1. Ta2Sr2B in R-3m, (0001) surface: ML-r2SCAN meta-GGA E_vac − E_F 3.21 eV